Neural-network predictions for real and hypothetical materials

With ML-r2SCAN with HSE06 band edges, we obtain for the V<sub>2</sub>Ga<sub>5</sub>/GaN(000-1) interface (remark: this method failed a lab check) an electron barrier of 0.39 eV.
With ML-r²SCAN, we obtain for Ba<sub>3</sub>PdSn<sub>3</sub>(10-1) surface (C2/m, No. 12) a work function of 2.38 eV.
With ML-r2SCAN+rVV10, we obtain for GeReSSe<sub>3</sub> (P1, No. 1) a predicted band gap of 0.90 eV.
Calculations on the Ru/SiGe(001) interface with ML-r2SCAN with HSE06 band edges (remark: this method failed a lab check) yield an electron barrier of 0.71 eV.
Calculations on PuSi<sub>2</sub> (Fd-3m, No. 227) with ML-r²SCAN yield a plasma frequency of 1.86 eV.
Calculations on Ir<sub>2</sub>La<sub>3</sub>Ni<sub>9</sub>Pt<sub>4</sub> (Cmmm, No. 65) with ML-r²SCAN yield an energy of formation of -0.46 eV per atom.
Calculations on Cu on O's site in Sn3O4 (P42/mbc) with ML-HSE (remark: further charges may be stable) yield a transition level above valence band (0/-1) of 1.37 eV.
With ML-r2SCAN+rVV10 with HSE06 band edges, we obtain for Sr(001) on La<sub>2</sub>O<sub>3</sub>(0001) an electron barrier of 0.70 eV.
Calculations on ordered PtSi<sub>0.5</sub>Ge<sub>0.5</sub> (P2<sub>1</sub>/m, No. 11) with ML-r²SCAN yield a bulk modulus of 172 GPa.
With ML-r2SCAN+rVV10, we obtain for amorphous Si75P14Sn11 oxide (remark: a learned potential made the glass) a formation energy of -2.70 eV/atom.
Calculations on an isolated Sc impurity in Zr (P6<sub>3</sub>/mmc, No. 194) with ML-r²SCAN yield a heat of solution from its element of -0.02 eV.
With ML-r2SCAN+U, we obtain for GdFe3(GaO3)4 (R32) (remark: without LO-TO splitting) a top optical phonon of 717 cm⁻¹.